Estimated by a model fitted to DFT

ML-predicted r2SCAN+rVV10 run on PtSe2(0001) [P-3m1]/ZrSi(010) [Cmcm] finished: work of separation = 0.66 J/m²
ML-predicted r2SCAN+rVV10 run on CuTe(001) [Pmmn]/AgAlTe2(110) [I-42d] (remark: this method failed a lab check: work of separation) finished: work of separation = 0.18 J/m²
ML-predicted r2SCAN+rVV10 run on I41/amd Mo2N(001) on I-4 Ni3P(100) finished: work of separation = 3.8 J/m²
ML-predicted r2SCAN+rVV10 run on LaGa2(10-12) [P6/mmm]/SnO2(101) [P42/mnm] (remark: this method failed a lab check: work of separation) finished: work of separation = 2.98 J/m²
ML-predicted r2SCAN+rVV10 run on TaTe2(20-1) [C2/m]/ZrSi(010) [Cmcm] finished: work of separation = 0.59 J/m²
ML-predicted r2SCAN+rVV10 run on GaAs(110) [F-43m]/LaLuO3(100) [Pnma] finished: work of separation = 1.45 J/m²
ML-predicted r2SCAN+rVV10 run on RbSmSe2(0001) [R-3m]/MgBr2(0001) [P-3m1] finished: work of separation = 0.21 J/m²
ML-predicted r2SCAN+rVV10 run on Ti2GaC(0001) [P63/mmc]/PtSb(10-10) [P63/mmc] finished: work of separation = 3.37 J/m²